At the ML-r2SCAN+rVV10 level, H$_{22}$C$_{19}$N$_{20}$Cl$_{4}$ (space group C2/m, monoclinic) shows an average electron effective mass of 7.0 m_e.
At the ML-r2SCAN level, MoNdO$_{4}$Br (space group P$\bar{1}$, triclinic) shows an average electron effective mass of 1.86 m_e.
According to ML-r2SCAN, IrPdNa$_{4}$O$_{6}$ (space group C2, monoclinic) has an average electron effective mass of 8.6 m_e.
At the ML-r2SCAN+rVV10 level, C15H13AgN8O3 (space group P-1) shows an average electron effective mass of 6.8 m_e.
At the ML-r2SCAN+rVV10 level, CsCaBi (space group P4/nmm) shows an average electron effective mass of 0.205 m_e.
At the ML-r2SCAN level, NaY(CO3)2 (space group C2/c) shows an average electron effective mass of 1.50 m_e.
According to ML-HSE06, NiSr$_{3}$TeO$_{6}$ (space group R$\bar{3}$c, rhombohedral) has an average electron effective mass of 1.58 m_e.
At the ML-r2SCAN level, Al$_{3}$ZrLi$_{2}$O$_{3}$F$_{9}$ (space group Pm, monoclinic) shows an average electron effective mass of 11.9 m_e.